Estimated by a model fitted to DFT

Within surrogate r²SCAN+rVV10, I41md NbP(001) on P63/mmc CuScO2(10-10) (remark: this method failed a lab check: work of separation) is found to have a work of separation W_sep of 2.4 J m-2.
Within surrogate r²SCAN+rVV10, cubic V3Sb(110) on top of cubic RhSi(110) is found to have a work of separation W_sep of 5.2 J m-2.
Pb(111) on Hf-ended SrHfO3(101) (orthorhombic perovskite structure) was studied in surrogate r²SCAN+rVV10 (remark: this method failed a lab check: a work of adhesion's change between two substrates), where its work of separation W_sep equals 0.6 J m-2.
Within surrogate r²SCAN+rVV10, pyrite CoS2(100) on top of tetragonal ZnSnP2(100) (remark: this method failed a lab check: work of separation) is found to have a work of separation W_sep of 1 J m-2.